# A fitted model's guesses for known or invented materials (not simulated directly)

At the ML-r2SCAN meta-GGA level, NaAsTeO6 [P-31c] shows a cohesive energy per atom with spin-orbit coupling (SOC) of 3.9 eV/atom.